ML-r²SCAN+rVV10 gives C$_{16}$H$_{21}$AsO$_2$ in P2$_1$ a formation energy of -0.13 eV per atom.